Machine-learning estimates, not calculations

ML-estimated HSE06 predicts that interstitial B in charge state +1 in HfO2 (monoclinic) has a rate-limiting migration barrier of 1.34 eV.
surrogate HSE06 gives the first-neighbour pair formed by As substituting for C and the C vacancy in 4H-SiC an energy gain upon As_C(+1) + v_C(+2) → As_C–v_C(+3) of -0.2 eV.